Estimated by a model fitted to DFT

Formula & Theory & Remark & Work of separation [J m⁻²] \\
\hline
C2/m TaSb2(001) on Fm-3m NaCl(100) & ML-r²SCAN+rVV10 & this method failed a lab check: work of separation & 0.24 \\
YbIn(110) grown on zirconium dihydride (101) & ML-r²SCAN+rVV10 & - & 1.8 \\